This document contains no calculations or measurements, only machine-learned estimates of what each named method would give. Some random noise has been added.

For Ta substituting for Ge immediately neighbouring one Mg atom in place of a host Ge atom in SiGe, ordered as zinc blende (the real alloy is random), the ML-estimated HSE06 complex binding energy (sum of the two neutral formation energies minus that of the neutral pair) is about 1.48 eV.
ML-estimated r2SCAN predicts the segregation energy (negative when the best interface site is more stable than a site inside the semiconductor) for one F atom in an interstitial position at the interface of Ge(110) with an overlayer of NbGe2 (CrSi2 type) (remark: an idealized interface) to be -1.0 eV.
Note that the ML-estimated r2SCAN best-site segregation energy (interface minus semiconductor interior) for an interface between YRh2 (relaxed from COD 1537870) and SiGe(001) containing Ga on the Si sublattice (remark: an idealized interface) is -0.8 eV.
In the case of W2C(101) (ζ-Fe2N structure) covered first with 6.3e14 B atoms per square centimetre and then with Tl(0001) (remark: this method has passed no lab check, and failed one on pairs that react), the relaxed work of separation (cost per unit area of detaching the film, with the impurity on the more favourable face) from ML-estimated r2SCAN+rVV10 is 1.4 J/m².
With exchange and correlation described by ML-estimated r2SCAN, the interfacial dopant segregation energy for a substitutional Bi atom placed at the YGa6-on-Si(111) interface (remark: an idealized interface) is -0.8 eV.
Result for the defect in Si (Fd-3m) made by adding Cu at an interstitial site to the CV complex, ML-estimated HSE06 level, interstitial binding energy (relative to the existing neutral cluster and a distant neutral interstitial, positive if bound): about 4.44 eV.
Question: For the Au(111)/rock salt-type SrO(001) interface with an amount of Zr equivalent to 3/4 ML (remark: this method failed a lab check: a work of adhesion's change between two substrates), what is the work of separation after relaxation in ML-estimated r2SCAN+rVV10? Answer: 1.9 J/m2.
